Machine-learning estimates, not calculations

compound  space group  system  method  migration barrier [eV]
SiC  F-43m  Cd migration by the vacancy mechanism, 3C, on C's site, paired with a vacancy of C, charge +2  surrogate r2SCAN meta-GGA  4.85
monoclinic ZrO2  -  W diffusing interstitially, charge state 0  ML-r2SCAN meta-GGA  2.82